Surrogate-model predictions

Task: estimate the ML-r²SCAN+rVV10 result for a cubic HfN (100)/cubic LuIr2 (110) stack.
Answer: separation work 3.7 J/m²

Q: What does ML-r²SCAN+rVV10 give for a tetragonal MgSiAs2 (001)/tetragonal Cu2CdSiTe4 (001) stack?
A: The separation work is 0.8 J/m².

Task: estimate the ML-r²SCAN+rVV10 result for a hexagonal CuScO2 (11-20)/tetragonal NdSF (001) stack.
Answer: separation work 1 J/m²

Task: estimate the ML-r²SCAN+rVV10 result for a tetragonal TiAl (001)/tetragonal CuAl2 (211) stack.
Answer: separation work 4.2 J/m²

Q: What does ML-r²SCAN+rVV10 give for a cubic SrPd2 (100)/orthorhombic PdSi (011) stack?
A: The separation work is 2.8 J/m².

Q: What does ML-r²SCAN+rVV10 give for a tetragonal NbAs (103)/tetragonal Ba2ZrS4 (110) stack (remark: this method failed a lab check: work of separation)?
A: The separation work is 0.8 J/m².

Q: What does ML-r²SCAN+rVV10 give for a cubic CoAl (110)/monoclinic MoO2 (010) stack?
A: The separation work is 1.9 J/m².

Task: estimate the ML-r²SCAN+rVV10 result for a tetragonal Cr5B3 (001)/tetragonal Zr3Ge (100) stack.
Answer: separation work 4.4 J/m²

Task: estimate the ML-r²SCAN+rVV10 result for a tetragonal PdSe (100)/rhombohedral NaYS2 (0001) stack.
Answer: separation work 0.5 J/m²

Q: What does ML-r²SCAN+rVV10 give for a cubic Cu (100)/cubic YIr2 (111) stack?
A: The separation work is 3.1 J/m².

Task: estimate the ML-r²SCAN+rVV10 result for an orthorhombic PtSi (011)/tetragonal SrBr2 (100) stack (remark: this method failed a lab check: work of separation).
Answer: separation work 0.6 J/m²

Task: estimate the ML-r²SCAN+rVV10 result for P-3m1 Ta2C(01-11) on Pm-3m BaNbO3(100).
Answer: separation work 2.6 J/m²

Q: What does ML-r²SCAN+rVV10 give for a tetragonal Fe2B (001)/hexagonal LaGa2 (0001) stack?
A: The separation work is 3.2 J/m².

Task: estimate the ML-r²SCAN+rVV10 result for Pm-3n Mo3Si(110) on Pnma PdGe(111).
Answer: separation work 3.9 J/m²

Q: What does ML-r²SCAN+rVV10 give for a cubic NdCd (110)/rhombohedral SrSn2As2 (0001) stack?
A: The separation work is 1.1 J/m².

Task: estimate the ML-r²SCAN+rVV10 result for a hexagonal YSi2 (11-20)/tetragonal CoPt (101) stack.
Answer: separation work 3.1 J/m²

Q: What does ML-r²SCAN+rVV10 give for a cubic PrMg2 (110)/cubic CoO (100) stack (remark: this method failed a lab check: work of separation)?
A: The separation work is 1.7 J/m².

Task: estimate the ML-r²SCAN+rVV10 result for Pm-3m ThRh3(100) on I41/amd Mo2N(001).
Answer: separation work 4.6 J/m²

Task: estimate the ML-r²SCAN+rVV10 result for a tetragonal CuAu (001)/rhombohedral RbErS2 (10-14) stack (remark: this method failed a lab check: work of separation).
Answer: separation work 1.3 J/m²

Q: What does ML-r²SCAN+rVV10 give for Fddd TiSi2(010) on P63/mmc LaSeF(10-10) (remark: this method failed a lab check: work of separation)?
A: The separation work is 0.9 J/m².

Q: What does ML-r²SCAN+rVV10 give for a cubic SrMg (111)/orthorhombic Ni2Ge (001) stack?
A: The separation work is 2.9 J/m².

Q: What does ML-r²SCAN+rVV10 give for an orthorhombic Cu3Al (100)/cubic TiRu (111) stack?
A: The separation work is 3.8 J/m².

Task: estimate the ML-r²SCAN+rVV10 result for a cubic Ni (111)/tetragonal Ba2ZnN2 (001) stack (remark: this method failed a lab check: work of separation).
Answer: separation work 1.1 J/m²

Task: estimate the ML-r²SCAN+rVV10 result for Zn(0001) on Al-ended Nb2AlC(0001) (211 MAX structure) (remark: this method has passed no lab check, and failed one on pairs that react).
Answer: ideal work of separation (W_sep) 1.8 J/m²

Task: estimate the ML-r²SCAN+rVV10 result for an orthorhombic FeAl3Si2 (100)/cubic Pd (100) stack.
Answer: separation work 4.5 J/m²

Q: What does ML-r²SCAN+rVV10 give for a rhombohedral LaAlO3 (0001)/hexagonal GaN (10-10) stack?
A: The separation work is 1.5 J/m².

Task: estimate the ML-r²SCAN+rVV10 result for a hexagonal Ti2AlN (0001)/hexagonal CdSe (0001)A stack (remark: this method failed a lab check: work of separation).
Answer: separation work 2.7 J/m²

Q: What does ML-r²SCAN+rVV10 give for a cubic KBr (100)/triclinic HfZrO4 (110) [baddeleyite (110)] stack?
A: The separation work is 0.6 J/m².

Task: estimate the ML-r²SCAN+rVV10 result for a rhombohedral Sb (0001)/cubic Ir (111) stack.
Answer: separation work 2.1 J/m²

Q: What does ML-r²SCAN+rVV10 give for a cubic HoTl (110)/W (111) [Im-3m] stack?
A: The separation work is 3.5 J/m².

Q: What does ML-r²SCAN+rVV10 give for Pm-3m MgPd(100) on Cc Ga2S3(010) (remark: this method failed a lab check: work of separation)?
A: The separation work is 1.3 J/m².

Task: estimate the ML-r²SCAN+rVV10 result for a hexagonal Y5Ge3 (10-10)/cubic ZnSe2 (110) stack (remark: this method failed a lab check: work of separation).
Answer: separation work 3.4 J/m²